ML-r2SCAN+rVV10 predicts that cubic CsPbCl$_{3}$(100) on tetragonal HgCdTe$_{2}$(001) [zincblende (100)] (remark: this method failed a lab check) has a W$_{sep}$ of 0.3 J m-2.